At the ML-r²SCAN level, Y<sub>2</sub>IrNi<sub>8</sub> in P4/mmm, no. 123 shows a formation enthalpy of -0.2 eV/atom. At the ML-r2SCAN+U level, CrInNiS<sub>3</sub>O<sub>2</sub> in C2/m, no. 12 shows a formation enthalpy of -1.1 eV/atom. At the ML-r²SCAN level, MnZn3 in P4/mmm shows a formation enthalpy of -0.1 eV/atom. According to ML-r²SCAN, Sc<sub>8</sub>V<sub>2</sub>Fe<sub>2</sub>PdPt<sub>5</sub> in Cmmm, no. 65 has a formation enthalpy of -0.8 eV/atom. At the ML-r²SCAN level, BaCaGeSe<sub>2</sub>S<sub>2</sub> in P-1, no. 2 shows a formation enthalpy of -1.6 eV/atom. According to ML-r2SCAN+rVV10, Ba3PtBi3 in C2/m has a formation enthalpy of -1.0 eV/atom. At the ML-r²SCAN level, NiZn<sub>2</sub> in Pnma, no. 62 shows a formation enthalpy of -0.2 eV/atom. According to ML-r2SCAN+rVV10, rubidium lanthanum tungstate in P-1, no. 2 has a formation enthalpy of -2.8 eV/atom. At the ML-r2SCAN+U level, KMoO<sub>2</sub> in P6<sub>3</sub>mc, no. 186 shows a formation enthalpy of -1.8 eV/atom. At the ML-r²SCAN level, Ba3Mg2In9 in Immm shows a formation enthalpy of -0.5 eV/atom. According to ML-r²SCAN, TlSeO<sub>3</sub> in P2<sub>1</sub>/c, no. 14 has a formation enthalpy of -0.9 eV/atom. According to ML-HSE06, Sc<sub>2</sub>O<sub>2</sub>Se in Fddd, no. 70 has a formation enthalpy of -3.1 eV/atom.